Estimates, from a fitted model

SrAl<sub>0.9</sub>Si<sub>0.1</sub>Ge has an ML-estimated incompressibility of 30 GPa. LiI<sub>0.8</sub>Rh<sub>0.2</sub> has an ML-estimated band gap of 2.56 eV. Sn<sub>0.8</sub>Mn<sub>0.2</sub>O<sub>2</sub> has an ML-estimated band gap of 2.83 eV. Cs<sub>2</sub>AgBiBr<sub>3.5</sub>I<sub>2.5</sub> has an ML-estimated band gap of 1.98 eV.